Estimates, from a fitted model

For each compound: ML-estimated elastic stiffness constant C11 [GPa]; ML-estimated fusion temperature [kelvins]; ML-estimated elastic modulus [GPa]; ML-estimated isotropic shear modulus [GPa]
Na$_{3}$Al$_{2}$ 38 646 27.8 11.7
TaTi 180 2069 83 31.5
Sc$_{0.6}$V$_{0.4}$ 110 1458 73 28.3
CuPd3 210 1526 139 49.0
LaRu$_{4}$Sn$_{12}$ 170 1388 121 46.1
Ce$_{0.85}$Ga$_{0.15}$O$_{1.9}$ 340 2400 195 72
SmNaSe$_{2}$ 80 1669 60 24.6
Ni$_{5}$Au 240 1552 186 69